Estimates for ideal, clean interfaces

* film of TiAl(101) on MgWO₄(−111) (wolframite type): ML-estimated r²SCAN+rVV10 (remark: this method failed a lab check: a work of adhesion's change between two substrates) work of separation 1.61 J/m2
* cubic LaPd₃(111)/cubic PbS(100): ML-estimated r²SCAN+rVV10 (remark: this method failed a lab check: work of separation) work of separation 1.42 J/m2